Surrogate-model predictions

compound, symmetry, system, functional, remark, result
monoclinic HfO2, -, first-neighbour pair formed by Na substituting for Hf and Cd at a site normally held by Hf, surrogate HSE06, shallow levels aren't counted, -1/-2 ionization level above the VBM 1.26 eV
4H-SiC, P63mc, nearest-neighbour pair of Be substituting for Si and the Ni_i defect, estimated HSE06, -, binding energy at E_F = the valence band's top 1.96 eV